ML-HSE06 + SOC gives In0.4375Ga0.5625As/In0.5625Ga0.4375As0.75P0.25 on AlAs(001) (remark: this method failed a lab check) a VBO (In0.4375Ga0.5625As − In0.5625Ga0.4375As0.75P0.25) of 0.10 eV.
ML-HSE06 + SOC gives the junction between Al0.5Ga0.5As0.3125Sb0.6875 and In0.75Ga0.25As0.1875P0.8125 (substrate: InP(110)) (remark: this method failed a lab check) a CBO (In0.75Ga0.25As0.1875P0.8125 − Al0.5Ga0.5As0.3125Sb0.6875) of -0.67 eV.
ML-r2SCAN gives a Pd3Ru/a-SiO2 stack (remark: a learned potential made the glass; this method failed a lab check) a gate electrode EWF of 4.65 eV.
ML-r2SCAN predicts that tetragonal Si4AmO10 (I4/mmm) has a heat of formation of -2.96 eV atom⁻¹.
ML-r2SCAN with HSE06's shift gives glassy Hf0.86Lu0.14O1.577N0.236 (remark: a learned potential made the glass; this method failed a lab check) a predicted optical band gap Eg from the Tauc plot of 4.21 eV.
ML-r2SCAN with HSE06's shift gives glassy 87TiO2–13SiO2 (mol%) (remark: a learned potential made the glass; this method failed a lab check) a predicted optical band gap Eg from the Tauc plot of 4.08 eV.
ML-r2SCAN predicts that Co4Sn5 (P-3m1) has a heat of formation of 0.09 eV atom⁻¹.
ML-r2SCAN+rVV10 with HSE06 band edges predicts that a tetragonal PrOCl (001)/trigonal MgI2 (0001) stack (remark: 4f levels left out) has a VBO (PrOCl − MgI2) of -1.17 eV.